Estimates, from a fitted model

Columns: ML-estimated C33 [GPa]; ML-estimated Debye temperature Θ_D [kelvin]; ML-estimated volume per atom [Å³ per atom]; ML-estimated Young modulus [GPa]; ML-estimated thermal conductivity [W/m·K]
F2 | 11.0, 157, 15.2, 8.9, 2.33
LiNdF$_4$ | 154, 373, 12.5, 88, 4.09
LuP0.92V0.08O4 | 329, 471, 11.8, 174, 7.1
FeSeO$_2$ (No. 166) | 166, 329, 14.0, 90, 4.43
Ti$_{0.2}$Nb$_{0.8}$B$_{1.97}$ | 440, 895, 8.9, 553, 77
BaBrCl | 50, 197, 31, 36.4, 1.05
Be$_6$GeC$_4$ | 384, 1014, 8.2, 329, 20.6
GdBaO$_3$ | 194, 332, 16.7, 126, 9.6
SeO$_{0.05}$C$_{5.95}$ | 31.0, 363, 13.3, 52, 18.2
Hg0.6Tl0.4Cl (I4/mmm) | 54, 115, 29, 20.4, 0.349
GeRuO$_3$ | 289, 512, 10.3, 214, 11.4
LuSbO$_4$ | 286, 407, 12.2, 185, 5.2
SbN$_6$ | 29.7, 205, 16.2, 22.2, 3.34
Eu$_4$Ir$_{0.95}$Pt$_{0.05}$ | 44.6, 126, 37, 31.7, 1.06
YbPd$_2$ (No. 194) | 180, 211, 17.7, 106, 20.7
NW$_2$ | 597, 405, 11.9, 385, 28.5